Estimates from a network trained on simulations (not simulated directly)

With ML-r2SCAN, we obtain for crystalline TaWN2 on amorphous HfO2 (remark: a learned potential made the glass) a unrelaxed work of separation of 1.4 J/m².